Rough figures, taken from calculations and perturbed at random

hexagonal La2O3, first-neighbour pair formed by Sr substituting for La and a vacancy left by a missing O atom; approximate HSE06; pair binding energy for a Fermi level at the conduction band's bottom: -0.41 eV
monoclinic HfO2, hydrogen atom at an interstitial site beside substitutional sulfur on the oxygen sublattice; approximate HSE06 (remark: a level of S_O–H_i may be missing); binding energy of the +1 complex: 0.84 eV